# Estimates from a network trained on simulations for known or invented materials

When Rb6CaS4 (P63mc) (temperature: 300 K) is calculated with ML-r²SCAN+rVV10, the median speed of heat-carrying phonons is 1.60 km/s.
We ran ML-DFT (r2SCAN) on LiY2ZnF9 (Cmce) (temperature: 300 K) and found that its median speed of heat-carrying phonons is 2.79 km/s.
When CuCd2V2O8 (P21/c) (temperature: 300 K) is calculated with ML-DFT (r2SCAN), the median speed of heat-carrying phonons is 2.29 km/s.
When calcium molybdate (F-43m) (temperature: 300 K) is calculated with ML-DFT (r2SCAN), the median speed of heat-carrying phonons is 2.70 km/s.
When MgGaAlTeSe3 (P1) (at 300 K) is calculated with ML-r²SCAN+rVV10, the median speed of heat-carrying phonons is 2.07 km/s.
We ran ML-DFT (r2SCAN) on Y2MoO6 (P321) (temperature: 300 K) and found that its median speed of heat-carrying phonons is 2.76 km/s.
We ran ML-r²SCAN+U on CdGe5Mo2O12 (P312) (at 300 K) and found that its median speed of heat-carrying phonons is 2.64 km/s.
We ran ML-r²SCAN+U on Mg2Cd3Co3RuO14 (P1) (temperature: 300 K) and found that its median speed of heat-carrying phonons is 3.05 km/s.
When SrMn2InSb3O12 (Pbcn) (temperature: 300 K) is calculated with ML-DFT (r2SCAN), the median speed of heat-carrying phonons is 2.81 km/s.
We ran ML-r²SCAN+U on CrSnNpO6 (P42nm) (temperature: 300 K) and found that its median speed of heat-carrying phonons is 3.09 km/s.
When BaI2 (P4/n) (at 300 K) is calculated with ML-r²SCAN+rVV10, the median speed of heat-carrying phonons is 1.26 km/s.
We ran ML-r²SCAN+U on SrCdCo2F8 (Cmmm) (temperature: 300 K) and found that its median speed of heat-carrying phonons is 2.42 km/s.
We ran ML-r²SCAN+rVV10 on Cr4Bi3Te8PS8 (Cc) (temperature: 300 K) and found that its median speed of heat-carrying phonons is 1.47 km/s.
We ran ML-r²SCAN+rVV10 on Ba3GeS5 (I4/mcm) (temperature: 300 K) and found that its median speed of heat-carrying phonons is 2.07 km/s.
When Sr2CaSnTe4 (P2/m) (temperature: 300 K) is calculated with ML-r²SCAN+rVV10, the median speed of heat-carrying phonons is 1.70 km/s.
We ran ML-DFT (r2SCAN) on MgBe2S3 (Cc) (temperature: 300 K) and found that its median speed of heat-carrying phonons is 4.11 km/s.
We ran ML-DFT (r2SCAN) on Cu2ZnSiAs4 (Pc) (at 300 K) and found that its median speed of heat-carrying phonons is 2.28 km/s.
We ran ML-DFT (r2SCAN) on CuZn2BSe4 (I-4) (temperature: 300 K) and found that its median speed of heat-carrying phonons is 2.47 km/s.
We ran ML-DFT (r2SCAN) on Gd4Y2Th2Al2O17 (Pc) (at 300 K) and found that its median speed of heat-carrying phonons is 2.88 km/s.
We ran ML-DFT (r2SCAN) on SrSc2F8 (C2/m) (temperature: 300 K) and found that its median speed of heat-carrying phonons is 2.95 km/s.
We ran ML-r²SCAN+U on Ba6Nb4VAsO18 (P4mm) (temperature: 300 K) and found that its median speed of heat-carrying phonons is 2.77 km/s.
We ran ML-r²SCAN+U on Ba3Mn2WO9 (P63/mmc) (temperature: 300 K) and found that its median speed of heat-carrying phonons is 2.74 km/s.
We ran ML-r²SCAN+rVV10 on Li4S3 (Pnnm) (temperature: 300 K) and found that its median speed of heat-carrying phonons is 3.23 km/s.
We ran ML-r²SCAN+U on LiBaCrF6 (I4/m) (temperature: 300 K) and found that its median speed of heat-carrying phonons is 2.21 km/s.
We ran ML-r²SCAN+U on LiMgCrF6 (P-31c) (temperature: 300 K) and found that its median speed of heat-carrying phonons is 3.36 km/s.
When Rb8MgCd2AgSn4 (C222) (temperature: 300 K) is calculated with ML-DFT (r2SCAN), the median speed of heat-carrying phonons is 1.25 km/s.
When Ca3CoIrO6 (C2/c) (temperature: 300 K) is calculated with ML-DFT (r2SCAN), the median speed of heat-carrying phonons is 2.87 km/s.
When Ba2SrSeO6 (I-4m2) (temperature: 300 K) is calculated with ML-DFT (r2SCAN), the median speed of heat-carrying phonons is 2.26 km/s.
We ran ML-DFT (r2SCAN) on Li5InO4 (Pmmn) (at 300 K) and found that its median speed of heat-carrying phonons is 3.27 km/s.
We ran ML-DFT (r2SCAN) on La3Sm3As2O6 (C2/m) (temperature: 300 K) and found that its median speed of heat-carrying phonons is 2.26 km/s.
We ran ML-r²SCAN+U on MnTeO4 (Pnma) (temperature: 300 K) and found that its median speed of heat-carrying phonons is 2.57 km/s.
When Fr2ZrTi2O7 (P-1) (temperature: 300 K) is calculated with ML-DFT (r2SCAN), the median speed of heat-carrying phonons is 1.97 km/s.